formula; symmetry; system; theory; E_surf [J m⁻²]
VCr3; Fm-3m; (210) slab; ML-r2SCAN meta-GGA; 2.7